ML estimates for materials that may not exist (not simulated directly).

- tetragonal Mg1 Pt5 Zn1 (P4/mmm, #123): ML-r2SCAN meta-GGA electrical resistivity at 300 K 16.6 uOhm cm
- tetragonal C4 Ti1 W3 (I-42m, #121): ML-r2SCAN meta-GGA electrical resistivity at 300 K 32.7 uOhm cm
- orthorhombic Al1 Mo5 V6 (Immm, #71): ML-r2SCAN meta-GGA electrical resistivity at 300 K 30.7 uOhm cm
- tetragonal Ge2 In1 V2 (P4/mbm, #127): ML-r2SCAN meta-GGA electrical resistivity at 300 K 96 uOhm cm
- rhombohedral C10 Ca4 Co4 Pd1 Ru1 Sr4 (R-3m, #166): ML-DFT (PBEsol) electrical resistivity at 300 K 84 uOhm cm
- hexagonal La1 Mg1 Ti1 (P-62m, #189): ML-r2SCAN meta-GGA electrical resistivity at 300 K 168 uOhm cm
- Ge2Se (P63/mmc): ML-r2SCAN meta-GGA electrical resistivity at 300 K 64 uOhm cm
- monoclinic Ag1 As6 Ge1 Ni3 Y4 (C2, #5): ML-r2SCAN meta-GGA electrical resistivity at 300 K 74 uOhm cm
- Hf5Sn3N (P63/mcm): ML-r2SCAN meta-GGA electrical resistivity at 300 K 77 uOhm cm
- trigonal Co1 Mn3 (P3₂21, #154): ML-r2SCAN meta-GGA electrical resistivity at 300 K 87 uOhm cm
- orthorhombic barium tritelluride (Pmma, #51): ML-r2SCAN meta-GGA electrical resistivity at 300 K 89 uOhm cm
- triclinic Ba2 Bi3 P2 Sc2 (P-1, #2): ML-r2SCAN meta-GGA electrical resistivity at 300 K 67 uOhm cm
- orthorhombic C4 Fe2 Na1 Y1 (Amm2, #38): ML-r2SCAN meta-GGA electrical resistivity at 300 K 85 uOhm cm
- orthorhombic N1 Nb1 Y3 (Cmcm, #63): ML-r2SCAN meta-GGA electrical resistivity at 300 K 114 uOhm cm
- Zr2Ni (C2): ML-PBEsol+SOC electrical resistivity at 300 K 180 uOhm cm
- orthorhombic Sb2 Zn1 Zr5 (Pnma, #62): ML-r2SCAN meta-GGA electrical resistivity at 300 K 85 uOhm cm